Estimates for ideal, clean interfaces

## HoHg (110) [Pm-3m] deposited on Na (111) [Im-3m]
surrogate r²SCAN+rVV10 results
work of separation: 0.94 J/m²

## Pm-3m BaMoO3(100) on P4/nmm ThOS(001)
surrogate r²SCAN+rVV10 results
remark: this method failed a lab check: work of separation
work of separation: 1.6 J/m²

## Na₃Sb (0001) [P6₃/mmc] deposited on AlGaN₂ (010) [Pmc2₁] [wurtzite (10-10)]
surrogate r²SCAN+rVV10 results
work of separation: 0.92 J/m²

## MgS (100) [Fm-3m] deposited on GeS (001) [Pnma]
surrogate r²SCAN+rVV10 results
work of separation: 0.35 J/m²

## Fm-3m Ni(111) on Pnna BiNbO4(110)
surrogate r²SCAN+rVV10 results
remark: this method failed a lab check: work of separation
work of separation: 1.55 J/m²

## Nb₃Si₂ (100) [P4/mbm] deposited on HfN (100) [Fm-3m]
surrogate r²SCAN+rVV10 results
work of separation: 2.54 J/m²

## Mo₂N (001) [I4₁/amd] deposited on YSb (100) [Fm-3m]
surrogate r²SCAN+rVV10 results
work of separation: 2.89 J/m²

## SrSn (010) [Cmcm] deposited on TiO₂ (110) [P4₂/mnm]
surrogate r²SCAN+rVV10 results
remark: this method failed a lab check: work of separation
work of separation: 1.14 J/m²

## I4/mmm TiAl3(001) on I-43d Y2C3(100)
surrogate r²SCAN+rVV10 results
work of separation: 2.57 J/m²

## GaAs (110) [F-43m] deposited on Ba₂CaWO₆ (101) [I4/m]
surrogate r²SCAN+rVV10 results
work of separation: 0.51 J/m²

## P3121 IrGe4(10-11) on P63/mmc RhTe(10-10)
surrogate r²SCAN+rVV10 results
work of separation: 1.27 J/m²

## SiO₂ (001) [I-42d] deposited on Ca₄Bi₂O (001) [I4/mmm]
surrogate r²SCAN+rVV10 results
work of separation: 2.06 J/m²

## film of CuPd (110) on tugarinovite-structured WO₂ (111)
surrogate r²SCAN+rVV10 results
remark: this method has passed no lab check, and failed one on pairs that react
work of separation: 1.9 J/m²

## RbLaSe₂ (10-14) [R-3m] deposited on AgLaOS (001) [P4/nmm]
surrogate r²SCAN+rVV10 results
work of separation: 1.03 J/m²

## TaMoN (001) [P4/nmm] deposited on NaCl (110) [Fm-3m]
surrogate r²SCAN+rVV10 results
remark: this method failed a lab check: work of separation
work of separation: 0.55 J/m²

## P4/nmm TaMoN(001) on R-3m CuInO2(11-20)
surrogate r²SCAN+rVV10 results
remark: this method failed a lab check: work of separation
work of separation: 1.85 J/m²

## Pb (100) [Fm-3m] deposited on ThRh₃ (111) [Pm-3m]
surrogate r²SCAN+rVV10 results
work of separation: 2.59 J/m²

## R-3m CsICl2(01-12) on P42/mnm NiF2(101)
surrogate r²SCAN+rVV10 results
work of separation: 0.31 J/m²

## NaH (100) [Fm-3m] deposited on K₂HgO₂ (001) [I4/mmm]
surrogate r²SCAN+rVV10 results
work of separation: 0.25 J/m²

## Si (110) [Fd-3m] deposited on Cu₂GeSe₃ (010) [Cc]
surrogate r²SCAN+rVV10 results
work of separation: 2.14 J/m²

## P6/mmm AlB2(0001) on Pa-3 PdSb2(111)
surrogate r²SCAN+rVV10 results
work of separation: 2.81 J/m²

## LuRh₂ (110) [Fd-3m] deposited on As₂Se₃ (010) [P2₁/c]
surrogate r²SCAN+rVV10 results
remark: this method failed a lab check: work of separation
work of separation: 2.11 J/m²

## YbIn (111) [Pm-3m] deposited on Cs₂GeF₆ (111) [Fm-3m]
surrogate r²SCAN+rVV10 results
remark: this method failed a lab check: work of separation
work of separation: 0.48 J/m²

## Rh (110) [Fm-3m] deposited on Pt₃Si (110) [C2/m]
surrogate r²SCAN+rVV10 results
work of separation: 3.97 J/m²

## Sn (110) [I4₁/amd] deposited on BaCeO₃ (001) [Pnma]
surrogate r²SCAN+rVV10 results
remark: this method failed a lab check: work of separation
work of separation: 0.94 J/m²

## TbAs (100) [Fm-3m] deposited on TaN (100) [Fm-3m]
surrogate r²SCAN+rVV10 results
work of separation: 1.51 J/m²

## Al3Sc(111) on LaOBr(001) (matlockite structure)
surrogate r²SCAN+rVV10 results
remark: this method failed a lab check: a work of adhesion's change between two substrates
work of separation: 0.29 J/m²

## film of Re (0001) on monoclinic tungsten trioxide-structured WO₃ (−101)
surrogate r²SCAN+rVV10 results
remark: this method failed a lab check: a work of adhesion's change between two substrates
work of separation: 1.01 J/m²

## ThSe (100) [Fm-3m] deposited on TiAl (001) [P4/mmm]
surrogate r²SCAN+rVV10 results
work of separation: 2.29 J/m²

## In (101) [I4/mmm] deposited on ThSe₂ (101) [Pnma]
surrogate r²SCAN+rVV10 results
remark: this method failed a lab check: work of separation
work of separation: 0.51 J/m²

## WTe₂ (001) [Pmn2₁] deposited on YGe₃ (001) [Cmcm]
surrogate r²SCAN+rVV10 results
work of separation: 0.48 J/m²

## LuNiSb (110) [F-43m] deposited on K₃OI (110) [Pm-3m]
surrogate r²SCAN+rVV10 results
work of separation: 0.83 J/m²